Surrogate-model predictions

{"formula": "MgAu(100) on top of Ca3PN(110)", "xc": "estimated r2SCAN+rVV10", "remark": "this method failed a lab check: work of separation", "ideal work of separation [J/m²]": 1.2}
{"formula": "P4/mmm TaRu(110) on P63/mmc TiSe(10-10)", "xc": "estimated r2SCAN+rVV10", "ideal work of separation [J/m²]": 2.6}
{"formula": "SrIn2O4(100) on top of InVO4(010)", "xc": "estimated r2SCAN+rVV10", "ideal work of separation [J/m²]": 1.6}
{"formula": "Pm-3m HoRh(100) on I-42m Zr3GeO8(001)", "xc": "estimated r2SCAN+rVV10", "remark": "this method failed a lab check: work of separation", "ideal work of separation [J/m²]": 3.1}
{"formula": "Cu3TaSe4(100) on top of SrBr2(001)", "xc": "estimated r2SCAN+rVV10", "ideal work of separation [J/m²]": 0.4}
{"formula": "R-3m B13C2(01-12) on C2/c BiO2(100)", "xc": "estimated r2SCAN+rVV10", "remark": "this method failed a lab check: work of separation", "ideal work of separation [J/m²]": 3.9}
{"formula": "LuIr2(111) on top of CdTe(111)B", "xc": "estimated r2SCAN+rVV10", "remark": "this method failed a lab check: work of separation", "ideal work of separation [J/m²]": 2.2}
{"formula": "TaB(010) on top of AuSn(10-10)", "xc": "estimated r2SCAN+rVV10", "ideal work of separation [J/m²]": 3.3}